Surrogate-model predictions

| formula | case | theory | stabilization energy of the pair in Be_Ca(0) + Sr_Ca(0) → Be_Ca–Sr_Ca(0) [eV] |
|---|---|---|---|
| cubic CaF2 | Be on Ca's site next to Sr on Ca's site | estimated HSE06 | 0.36 |